Machine-learning estimates, not calculations

formula & symmetry & case & theory & activation energy for migration [eV] \\
\hline
ZrO2 & P42/nmc & vacancy-assisted Mn on Zr sites (with V_Zr) carrying total charge -1, tetragonal & estimated HSE06 & 3.34 \\